Estimates for ideal, clean interfaces

tetragonal Pd4Se (001)/cubic ZrW2 (110) stack
functional: ML-estimated r2SCAN+rVV10
work of separation: 5.4 J/m²

calcium tungstate (001) (scheelite type) with a cobalt (0001) overlayer
functional: ML-estimated r2SCAN+rVV10
remark: this method failed a lab check: a work of adhesion's change between two substrates
work of separation: 0.98 J/m²